Estimates, from a fitted model

Columns: ML-estimated thermal conductivity [W/mK]; ML-estimated formation enthalpy [eV per atom]; ML-estimated highest zone-centre phonon frequency [cm⁻¹]; ML-estimated elastic modulus E [GPa]
Dy0.19PrSbSc0.76, 4.4, -1.04, 211, 90
MgSi0.95Ba0.05N2Yb0.02O0.03, 13, -1.42, 1017, 260
ZrSiSn, 25, -0.65, 347, 180
AlS4Ta, 2.6, -1.15, 485, 57
Ca2AgF5, 2.0, -3.41, 399, 77
YErYbLuSi4S14, 1.5, -1.52, 595, 66
Na2IOF5, 0.8, -2.05, 715, 33
Bi6ZnS8(CrS4)2, 0.78, -0.45, 392, 56
BaSiS3, 1.0, -1.65, 615, 39
Cu3NbS3.95Se0.05, 3.9, -0.71, 432, 62
K2TiTe3 [C2/c], 0.8, -1.04, 299, 22
Yb2ZnS4, 2.4, -1.81, 347, 76
Na(FeP3)4, 9, -0.44, 514, 250
Li2GeTe3, 1.6, -0.60, 360, 22
EuBe2Bi2, 6.1, -0.32, 423, 72
indium(III) chloride (InCl3) [R-3], 1.7, -1.40, 311, 21
Zr0.91Y0.09O1.971, 3.2, -3.79, 739, 210
Nd3Sc5O12, 3.9, -3.90, 685, 220
erbium trihydride (ErH3), 6.7, -0.62, 1523, 140
RbAs2Pd2, 15, -0.50, 246, 42
NdCuSeO [P4/nmm], 2.2, -2.16, 446, 90
BiSAuO, 0.9, -0.60, 470, 72
Ba0.3GdCa3.7B3O10, 2.0, -3.28, 1267, 110
La6W8O33, 2.1, -2.79, 934, 79